{"compound": "Ba4MgSi2N6", "space_group": "Fddd", "system": "O on N's site", "method": "ML-r2SCAN with HSE06 band edges", "remark": "further charges may be stable", "transition level above valence band (+1/0) [eV]": 2.52}
{"compound": "Hf", "space_group": "P63/mmc", "system": "dilute limit of S doping", "method": "ML-r²SCAN", "heat of solution from its element [eV]": -0.46}